Estimates, from a fitted model

Lab notebook, p. 12: PdGe3, ML-estimated bulk modulus = 110 GPa